{"compound": "Sr2CaCrO6", "space_group": "Fm-3m", "method": "ML-r2SCAN meta-GGA", "hole effective mass mp* [m_0]": 2.21}
{"compound": "Tl4AgAuBr2", "space_group": "I4/mmm", "method": "ML-r2SCAN+rVV10", "hole effective mass mp* [m_0]": 0.274}
{"compound": "TlTaBr3Cl3", "space_group": "R3m", "method": "ML-r2SCAN+rVV10", "hole effective mass mp* [m_0]": 1.71}
{"compound": "TlZrSe2F", "space_group": "P21/m", "method": "ML-r2SCAN meta-GGA", "hole effective mass mp* [m_0]": 0.50}
{"compound": "AgIn2SbTe2", "space_group": "Cm", "method": "ML-r2SCAN meta-GGA", "hole effective mass mp* [m_0]": 0.38}
{"compound": "Sr3Ag2Te4", "space_group": "C2/m", "method": "ML-r2SCAN+rVV10", "hole effective mass mp* [m_0]": 0.55}
{"compound": "SmBi2O4Cl", "space_group": "P4/mmm", "method": "ML-r2SCAN meta-GGA", "hole effective mass mp* [m_0]": 1.15}
{"compound": "BaSr2Al4Ge2B2O16", "space_group": "P-1", "method": "ML-r2SCAN+rVV10", "hole effective mass mp* [m_0]": 10.2}
{"compound": "SnSr2(PO4)2", "space_group": "R-3m", "method": "ML-r2SCAN meta-GGA", "hole effective mass mp* [m_0]": 3.03}
{"compound": "Ca2In2Ga3SnN7", "space_group": "P-3m1", "method": "ML-r2SCAN meta-GGA", "hole effective mass mp* [m_0]": 0.96}
{"compound": "GaBAs2", "space_group": "I-42d", "method": "ML-r2SCAN+rVV10", "hole effective mass mp* [m_0]": 0.306}
{"compound": "Ba2YCu2PtF14", "space_group": "P21/c", "method": "ML-r2SCAN meta-GGA", "hole effective mass mp* [m_0]": 30.3}